# ML estimates for materials that may not exist (not simulated directly)

formula, symmetry, functional, elastic constant (C11) [GPa]
Ti3MgC, Cmcm, ML-r2SCAN, 223
monoclinic Mg4Ta2Ca3, "C2/m, No. 12", ML-r2SCAN, 60
cubic Ir4NdGe12, "Im-3, No. 204", ML-r2SCAN, 224
tetragonal SnCo6Ti, "P4/mmm, No. 123", ML-r2SCAN, 260
orthorhombic Zn2Mg5La, "Immm, No. 71", ML-r2SCAN, 67
monoclinic Ca4As5Si2, "P2/m, No. 10", ML-r2SCAN, 98
orthorhombic Ta4AuNiY2, "Pmm2, No. 25", ML-r2SCAN, 217
FeCo4Li5, P4/mmm, ML-r2SCAN, 112